Estimates, from a fitted model

# ML-estimated thermal conductivity [W m⁻¹ K⁻¹]; ML-estimated volume per atom V₀ [Å³ per atom]
HfO1.7S0.3: 5.3, 12.56
BAuTe2: 2.90, 23.0
TmPdSb [F-43m]: 3.13, 22.5
CdCl2S4: 1.13, 25.6
Yb(SbSe2)2: 0.81, 26.8
SmMoClO4: 2.75, 17.26
ZrAl2O5: 7.1, 10.60
Tm6RuO2: 3.49, 20.0
GeC: 536, 11.92
La4C3O12: 2.20, 13.08
As2Ni3: 15.1, 13.18
CuAuSeCl2: 0.66, 22.4
Eu0.8Bi0.2Cl2 [Pnma, no. 62]: 0.87, 26.4
Ni3Ge2Te6: 8.0, 23.1
PtCo2S4: 7.8, 15.54
Cu(PdSe)2: 4.44, 17.53
BeAs: 12.6, 14.75
LuBiRh: 7.3, 21.6
CsSb3S5 [P21/c, no. 14]: 0.80, 28.0
RbCa3AsBr4: 1.22, 32.7
Bi2Si0.38Ge0.62O5: 1.29, 14.19
ZnSiP0.66As1.34: 10.4, 20.6
MnZrS3: 1.79, 20.5
Na0.044Cu0.836Ag0.1InTe2: 1.91, 30.0